Estimated by a model fitted to DFT

monoclinic HfO2, Li on the Hf site beside Ca replacing a Hf atom | estimated HSE06 (remark: shallow levels aren't counted) | transition level below conduction band (0/-1) 4.65 eV
wurtzite ZnO, one K atom in an interstitial position with a single Zn vacancy as its nearest neighbour | ML-estimated HSE06 (remark: shallow levels aren't counted) | transition level below conduction band (+1/0) 2.36 eV
HfZrO4 (space group Pc), Mn at a Zr site paired with Sc in place of one Hf atom, an ordered alloy | ML-predicted HSE06 (remark: shallow levels aren't counted) | energy of the -1/-2 transition below the conduction band bottom 3.45 eV
germanium, Te in place of one Ge atom paired with a Co interstitial | surrogate HSE06 (remark: shallow levels aren't counted) | charge transition level (+3/+2) below the conduction band minimum 0.3 eV
bixbyite In2O3, V_In-Li_i complex | surrogate HSE06 (remark: shallow levels aren't counted) | E_C − ε(+2/+1) 2.16 eV
wurtzite AlN, single W atom replacing Al next to the Si-on-N substitution | estimated HSE06 (remark: shallow levels aren't counted) | distance of the +2/+1 level below the conduction band 3.07 eV
4H-SiC (space group P63mc), B on C's site next to interstitial Mn | ML-predicted HSE06 (remark: shallow levels aren't counted) | depth of the +2/+1 level below the CBM 2.23 eV
baddeleyite (ZrO2), complex of a single Sn atom replacing Zr and substitutional Nb on the Zr site at nearest-neighbour separation | ML-estimated HSE06 (remark: shallow levels aren't counted) | -2/-3 level below the conduction band minimum 0.42 eV
rutile SnO2, nearest-neighbour configuration of one Mo atom in place of a host Sn atom and Ta on the Sn sublattice | ML-predicted HSE06 (remark: shallow levels aren't counted) | distance of the +2/+1 level below the conduction band 0.61 eV
zinc-blende BN, nearest-neighbour pair of the N monovacancy and F occupying one N site | ML-HSE06 (remark: shallow levels aren't counted) | ε(+2/+1) measured down from the conduction band edge 3.21 eV
2H-WS2, Ge occupying one W site adjacent to substitutional Zn on the W site | estimated HSE06 (remark: shallow levels aren't counted) | distance of the 0/-1 level below the conduction band 1.22 eV
β-Si3N4, complex of substitutional Be on the Si sublattice and Ga replacing a N atom | estimated HSE06 (remark: shallow levels aren't counted) | transition level below conduction band (+2/0) 4.29 eV
rutile TiO2, nearest-neighbour pair of S at a site normally held by O and the Be-on-Ti substitution | surrogate HSE06 (remark: shallow levels aren't counted) | transition level below conduction band (+6/+4) 2.36 eV
zinc-blende ZnTe, B_Zn substitutional defect directly beside the O interstitial | surrogate HSE06 (remark: shallow levels aren't counted) | energy of the +1/-1 transition below the conduction band bottom 0.2 eV
silicon, one N atom in place of a host Si atom with one Ag atom in place of a host Si atom as its nearest neighbour | estimated HSE06 (remark: shallow levels aren't counted) | charge transition level (0/-1) below the conduction band minimum 0.46 eV